Task: estimate the ML-DFT-HSE06 result for AgPO3 in R-3, rhombohedral.
Answer: estimated VBM–CBM gap 3.7 eV

Task: estimate the ML-r²SCAN+rVV10 result for C22H16N2O8 in P-1, triclinic.
Answer: hole effective mass 8 m0

Q: What does ML-r²SCAN with HSE06 band edges give for S on N's site in C2H5N5 in P21/c (remark: further charges may be stable)?
A: The (0/+) CTL above the VBM is 2.7 eV.

Q: What does ML-DFT-r2SCAN give for Ti31TmC32 in C2/m, monoclinic?
A: The Drude plasma frequency is 3.2 eV.